Properties predicted by machine learning for possibly hypothetical materials (not first-principles results)

Formula & Functional & Remark & θ$_c$ [°] \\
\hline
Bi(0001) on MgF2(101) (rutile structure) & ML-r2SCAN+rVV10 & this method failed a lab check & 106 \\
Sb(0001) on BaWO4(001) (scheelite structure) & ML-r2SCAN+rVV10 & this method failed a lab check & 96 \\
In(101) on Mo2N(001) (anti-anatase structure) & ML-r2SCAN+rVV10 & this method failed a lab check & 0 \\
Ir(111) on Nb-ended Nb2AlC(0001) (211 MAX structure) & ML-r2SCAN+rVV10 & this method failed a lab check & 3 \\
CuAu(101) on NbC(001) (rock salt structure) & ML-r2SCAN+rVV10 & this method failed a lab check & 63 \\
anti-CdI2-structured Ta$_2$C (0001) covered by Ru (0001) & ML-r2SCAN+rVV10 & this method failed a lab check & 27 \\
rock salt-structured SrO (110) covered by CuAu (101) & ML-r2SCAN+rVV10 & this method failed a lab check & 93 \\
Ti-terminated 211 MAX-structured Ti$_2$SC (0001) covered by Sr (111) & ML-r2SCAN+rVV10 & this method failed a lab check & 0 \\
Sb(0001) on LiF(001) (rock salt structure) & ML-r2SCAN+rVV10 & this method failed a lab check & 112 \\
wurtzite-structured AlN (11$\bar{2}$0) covered by Rh (001) & ML-r2SCAN+rVV10 & this method failed a lab check & 96 \\
Ce(001) on B-ended W2B(001) (CuAl2 structure) & ML-r2SCAN+rVV10 & this method failed a lab check & 0 \\
anti-anatase-structured Mo$_2$N (101) covered by Pb (001) & ML-r2SCAN+rVV10 & this method failed a lab check & 0 \\